# Output of a DFT surrogate for materials that may not exist

Compound  Symmetry  Functional  Elastic constant (C44) [GPa]
V₂Mo₂C₃  I4/mmm, tetragonal  ML-r²SCAN  137
Si₈H₇GeN₃OS₂  P-1, triclinic  ML-r2SCAN+rVV10  11
Mn₄SGeC₂  P-6m2, hexagonal  ML-r²SCAN  77
ordered Ca₂Zn₀.₂₅Cd₀.₇₅SbP  Cc, monoclinic  ML-r2SCAN+rVV10  32
Y₅Sc₅TiRhSe₁₆  C222, orthorhombic  ML-r²SCAN  31
LaPd₂VO₆  P4₂/mcm, tetragonal  ML-r²SCAN  29
Co₂(SO₃)F₂  Pnma, orthorhombic  ML-r2SCAN+U  42
ordered Ca₀.₈Sr₀.₂SnO₃  C2/m, monoclinic  ML-r²SCAN  86
AgGa₅  P4/mmm, tetragonal  ML-r²SCAN  8
Y₅IrAu₄  P4/mmm, tetragonal  ML-r²SCAN  35
Zn8F8ClN3S  P-1  ML-r2SCAN+rVV10  26
SrVBi₂  Cmcm, orthorhombic  ML-r²SCAN  18
ordered BaSe₀.₈S₀.₂  Immm, orthorhombic  ML-r2SCAN+rVV10  23
C₂₈Ga₁₈Eu₂N₄O₁₆Se₂  P-1, triclinic  ML-r2SCAN+rVV10  22
Sc₂NiS  R-3m, rhombohedral  ML-r²SCAN  49
CaLaSi₂O₆  Pmn2₁, orthorhombic  ML-r2SCAN+U  55